In place of calculations or measurements, all entries below give a machine-learned model's estimate of what the named method would yield. Some random noise has been added.

If estimated DFT-HSE06 is used for Pd on Ge's site next to W on Ge's site in diamond-cubic Ge (Fd-3m), the resulting binding energy E_b for neutral defects (positive if bound) is 0.6 eV.
The estimated DFT-HSE06 prediction for the total vacancy-dopant binding energy of a vacancy with one S and one C on neighbouring lattice sites in Si (remark: all defects neutral) is 3.2 eV.
When a defect pair of interstitial Hf and interstitial Sc in silicon is treated with estimated DFT-HSE06, the binding energy of the complex (positive if bound) for neutral defects is about 1.2 eV.
For the Mg2SnV cluster in diamond-cubic germanium (Fd3̄m) (remark: all defects neutral), we find the estimated DFT-HSE06 overall binding energy to be 3.7 eV.
Property: binding energy of the complex (neutral pair from neutral constituents, energy released on pairing); system: the Br_Ge-Cu_Ge complex in diamond-cubic Ge; estimated DFT-HSE06 value: about 2.2 eV.
Q: What is the estimated DFT-HSE06 binding energy (positive if they attract) (between neutral defects) for a La substitutional on Ge adjacent to a P substitutional on Si in zincblende SiGe (ordered alloy)? A: 2.24 eV.
